Approximate values: calculated results with some random noise added.

Within approximate r2SCAN, the grain boundary segregation free energy for gold containing dissolved chromium at 800 kelvin comes to about 0.06 eV.
Property: grain boundary segregation free energy; system: copper containing dissolved scandium at 850 kelvin; approximate r2SCAN value: about -0.68 eV.
The approximate r2SCAN data give the grain boundary segregation free energy for Sr in Pd at 400 K as -1.01 eV.
The approximate r2SCAN number for the grain boundary segregation free energy of sodium in hexagonal close-packed cobalt at 600 K is about -0.81 eV.
Estimated grain boundary segregation free energy for Si in hcp Co at 850 K (approximate r2SCAN): about -0.34 eV.
Note on Si in Mo at 600 K: grain boundary segregation free energy with approximate r2SCAN is -1.1 eV.
For the grain boundary segregation free energy for aluminum containing dissolved lithium at 800 kelvin, the approximate r2SCAN value is about -0.59 eV.
Here the grain boundary segregation free energy for tungsten containing dissolved molybdenum at 800 kelvin is given by approximate r2SCAN as about -0.22 eV.
Our approximate r2SCAN estimate of the grain boundary segregation free energy for titanium containing dissolved manganese at 400 kelvin is about 0.1 eV.
The approximate r2SCAN grain boundary segregation free energy for tantalum containing dissolved magnesium at 850 kelvin is -0.35 eV.
